Output of a DFT surrogate for real and hypothetical materials.

Crystal, Space group, System, Method, Isochoric heat capacity [MJ/(m³ K)]
MgAl2(P2O7)2, P-1, at 300 K, ML-r2SCAN, 2.3
Ca2GeO7Tm2, P21, at 300 K, ML-r2SCAN, 2.4
GeS2Sr, Pm, at 300 K, ML-r2SCAN, 1.6
SrSi(BO3)2, Ibam, at 300 K, ML-r2SCAN, 2.2
O24S6Ta3Y, R3, at 300 K, ML-r2SCAN, 1.8
In14O15, P-1, at 300 K, ML-r²SCAN+U, 2.1
CaMn4ZnFe8O19, Fm-3m, at 300 K, ML-r²SCAN+U, 3.0
B3Be3F4LiMg3O9, R3m, at 300 K, ML-r2SCAN, 2.7
zinc monouranate, P2/c, at 300 K, ML-r2SCAN, 2.7
Na4O20P3TaZr4, Cm, at 300 K, ML-r2SCAN, 2.2
GeInLiTe4, I-4, at 300 K, ML-r²SCAN+rVV10, 1.2
calcium zinc arsenide (Ca2ZnAs2), Cmc21, at 300 K, ML-r²SCAN+rVV10, 1.7
TlNdTe2, R-3m, at 300 K, ML-r²SCAN+rVV10, 1.1
Sr3BaO4, Cmmm, at 300 K, ML-r2SCAN, 2.1
H4Li6O, Cmcm, at 300 K, ML-r2SCAN, 2.6
calcium thulium sulfide (CaTm2S4), Pnma, at 300 K, ML-r2SCAN, 1.7
Bi2GeO5, P2/c, at 300 K, ML-r2SCAN, 2.2
silver niobium selenide (Ag3NbSe4), P-43m, at 300 K, ML-r²SCAN+rVV10, 1.4
double perovskite Ba2NaO6Re, -, at 300 K, ML-r2SCAN, 2.3
Ba2Ge4O12Zr, P2, at 300 K, ML-r²SCAN+U, 2.1
BaTi4As4P2O24, R-3, at 300 K, ML-r2SCAN, 2.1
CuMg(TeO4)2, P21/c, at 300 K, ML-r2SCAN, 2.7
CaO4Sb2, Pnma, at 300 K, ML-r2SCAN, 2.0
ScPdBi, F-43m, at 300 K, ML-r2SCAN, 1.7